{"compound": "Y3Cl4Ge4", "space_group": "Immm", "method": "ML-r²SCAN", "C66 [GPa]": 30.7}
{"compound": "LiH4I", "space_group": "Immm", "method": "ML-r2SCAN+rVV10", "estimated minimum direct band gap [eV]": 5.17}